{"compound": "Sc2Cu3Ga4Ge", "space_group": "P-4m2, tetragonal", "method": "ML-r²SCAN", "Im ε_inter at ħω = 0.75 eV": 40}
{"compound": "Pt7P3", "space_group": "R-3", "method": "ML-r²SCAN", "Im ε_inter at ħω = 0.75 eV": 47}
{"compound": "MoAuCo4", "space_group": "C2/m, monoclinic", "method": "ML-r²SCAN", "Im ε_inter at ħω = 0.75 eV": 61}
{"compound": "SrPtCuGe2", "space_group": "I-4m2", "method": "ML-r²SCAN", "Im ε_inter at ħω = 0.75 eV": 26}
{"compound": "Ti24Al15Ga5PtAu3", "space_group": "P3m1", "method": "ML-r²SCAN", "Im ε_inter at ħω = 0.75 eV": 49}
{"compound": "Ca2YTa9", "space_group": "P4/mmm, tetragonal", "method": "ML-r²SCAN", "Im ε_inter at ħω = 0.75 eV": 53}
{"compound": "Li4AlAu3", "space_group": "R-3m, rhombohedral", "method": "ML-r²SCAN", "Im ε_inter at ħω = 0.75 eV": 49}
{"compound": "Ca9Al6Cu27Te2Ir", "space_group": "P4/nmm, tetragonal", "method": "ML-r²SCAN", "Im ε_inter at ħω = 0.75 eV": 56}
{"compound": "Ni4Co5", "space_group": "I4/mmm, tetragonal", "method": "ML-r²SCAN", "Im ε_inter at ħω = 0.75 eV": 44}
{"compound": "ScCrGa", "space_group": "Imma", "method": "ML-r²SCAN", "Im ε_inter at ħω = 0.75 eV": 35}
{"compound": "Mg6Cu2Ga", "space_group": "P-3m1", "method": "ML-r²SCAN", "Im ε_inter at ħω = 0.75 eV": 77}
{"compound": "BaSrI2", "space_group": "R-3m, rhombohedral", "method": "ML-r²SCAN", "Im ε_inter at ħω = 0.75 eV": 8}